an ML model of a dielectric-dependent hybrid with spin–orbit coupling gives a BaZr0.5Ti0.5O3/PbSnO3 heterostructure, coherently strained to (001)-oriented Ba0.5Ca0.5Hf0.5Ti0.5O3 (remark: this method failed a lab check) a band offset VBM(first layer) − VBM(second layer) of -0.59 eV.

ML-r2SCAN+rVV10 with HSE06 band edges predicts that Pb(111) on LiAlO2(100) (γ-LiAlO2 structure) has a Schottky barrier Φn of 2.32 eV.

ML-r2SCAN+rVV10 with HSE06 band edges gives monolayer MoSi2N4 in contact with Bi(01-12) (remark: this method failed a lab check) a Schottky barrier Φn of 0.38 eV.

ML-DFT-r2SCAN predicts that NaPa3Cr6Ag2O24 [I-4m2] has an elastic shear modulus of 31.0 GPa.

ML-r2SCAN with HSE06's shift predicts that amorphous Sn0.3Te0.47Se0.23 (remark: a learned potential made the glass; this method failed a lab check) has an estimated optical gap E_opt from Tauc extrapolation of 0.45 eV.

ML-DFT-r2SCAN gives Li3SrCuN2 [Imma] an estimated bandgap of 0.47 eV.

ML-r2SCAN+rVV10 gives cubic ScPtSb(110) on a trigonal GeO2(10-11) substrate (remark: this method failed a lab check) a separation work of 1.99 J/m².

ML-r2SCAN+rVV10 gives zinc nitrate (Zn(NO3)2) [P-1, triclinic] an electron band mass of 5.4 mₑ.

ML-DFT-HSE06 predicts that a F_O center in Pr2(HPO3)3·H2O [P2_1/c, monoclinic] (remark: further charges may be stable; 4f levels left out) has a (+/0) level relative to the valence band maximum of 4.38 eV.

ML-DFT-r2SCAN gives Mg8B7AuO20 [Pmmn] an incompressibility of 140 GPa.

ML-DFT-r2SCAN gives Sm2BeGa2O7 [P-421m] a low-frequency dielectric constant of 12.3.

ML-r2SCAN+rVV10 with HSE06 band edges predicts that a N_Te center in Al2SiTe [I-42d, tetragonal] (at the chemical potential limit most favorable to the defect) (remark: further charges may be stable) has a defect formation energy E^f for a mid-gap Fermi level of 3.06 eV.